Machine-learning estimates, not calculations

Compound, Theory, Remark, Work of separation W_sep [J/m2]
PrMg(100) on top of KMgF3(100), ML-r2SCAN+rVV10, this method failed a lab check: work of separation, 1.31
TiN(001) in contact with Nb-terminated 211 MAX-type Nb2AlC(0001), ML-r2SCAN+rVV10, "this method has passed no lab check, and failed one on pairs that react", 3